Estimated by a model fitted to DFT

Compound & Theory & Remark & Result \\
\hline
Rh(111)/ThRh$_3$(111) & ML-predicted r2SCAN+rVV10 & - & work of separation (WoS) 4.12 J m-2 \\
In(101)/Ni$_3$Si(110) & ML-predicted r2SCAN+rVV10 & - & work of separation (WoS) 3.26 J m-2 \\
Ho(10$\bar{1}$0)/body-centered cubic W(111) & ML-predicted r2SCAN+rVV10 & - & work of separation (WoS) 3.96 J m-2 \\
CuZn(110) on top of ζ-Fe2N-type Mo$_2$C(110) & ML-predicted r2SCAN+rVV10 & this method has passed no lab check, and failed one on pairs that react & interfacial cleavage energy 3.24 J m-2 \\
GaGeTe(0001)/TmN(100) & ML-predicted r2SCAN+rVV10 & - & work of separation (WoS) 0.44 J m-2 \\
TiC(100)/SrMg(111) & ML-predicted r2SCAN+rVV10 & - & work of separation (WoS) 1.57 J m-2 \\
P-3m1 SiTe2(0001) on Fm-3m ScAs(100) & ML-predicted r2SCAN+rVV10 & - & work of separation (WoS) 0.52 J m-2 \\
CoGe(001)/Ba$_2$PbO$_4$(001) & ML-predicted r2SCAN+rVV10 & this method failed a lab check: work of separation & work of separation (WoS) 1.76 J m-2 \\
Re(0001) on top of Al-ended 211 MAX-type Nb$_2$AlC(0001) & ML-predicted r2SCAN+rVV10 & this method has passed no lab check, and failed one on pairs that react & interfacial cleavage energy 4.44 J m-2 \\
NbP(101)/Li$_3$PO$_4$(100) & ML-predicted r2SCAN+rVV10 & this method failed a lab check: work of separation & work of separation (WoS) 0.67 J m-2 \\
I4/mmm NbGa3(001) on Fm-3m Ir(111) & ML-predicted r2SCAN+rVV10 & - & work of separation (WoS) 4.75 J m-2 \\
Rh(100)/LiPd(10$\bar{1}$0) & ML-predicted r2SCAN+rVV10 & - & work of separation (WoS) 3.87 J m-2 \\
CuInTe$_2$(110)/rhombohedral GeTe(11$\bar{2}$0) & ML-predicted r2SCAN+rVV10 & - & work of separation (WoS) 0.7 J m-2 \\
LaCd(111)/Ru(0001) & ML-predicted r2SCAN+rVV10 & - & work of separation (WoS) 3.08 J m-2 \\
HgIn(11$\bar{2}$0)/Dy(0001) & ML-predicted r2SCAN+rVV10 & - & work of separation (WoS) 2.25 J m-2 \\
YNi$_2$(110)/NbGa$_3$(101) & ML-predicted r2SCAN+rVV10 & - & work of separation (WoS) 3.7 J m-2 \\